Machine-learning estimates (not simulated directly)

Formula	Space group	Functional	Remark	Result
Ta5Ti15GeP24S3	P4/mmm	ML-r2SCAN meta-GGA	-	bulk modulus 136 GPa
Ca0.5Pb0.5TiO3/NaTaO3 interface grown on SrTiO3(001)	-	an ML model of a dielectric-dependent hybrid + SOC	this method failed a lab check	electron barrier from the first layer into the second 0.4 eV